monoclinic Ti<sub>4</sub>BS<sub>5</sub> (#12) | ML-r²SCAN | total DOS at the Fermi energy calculated with SOC: 0.333 per eV per atom
Fm-3m Co2FeAl(110) on R-3m RbNdTe2(10-14) | ML-r²SCAN+rVV10 with HSE06 band edges (remark: this method failed a lab check; 4f levels left out) | Φ<sub>Bp</sub>: 1.24 eV